# Output of a DFT surrogate for real and hypothetical materials (not simulated directly)

| Crystal | Functional | Remark | Unrelaxed W_sep [J m-2] |
|---|---|---|---|
| BeSi₃/amorphous ZrO₂ gate stack | ML-r2SCAN meta-GGA | a learned potential made the glass | 2.58 |
| largely disordered Ba₃Al/amorphous HfSiO₄ gate stack | ML-r2SCAN meta-GGA | a learned potential made the glass | 2.75 |
| crystalline W3Tc on amorphous Al2O3 | ML-r2SCAN meta-GGA | a learned potential made the glass | 2.28 |
| crystalline Mo3Ti on amorphous HfO2 | ML-r2SCAN meta-GGA | a learned potential made the glass | 2.92 |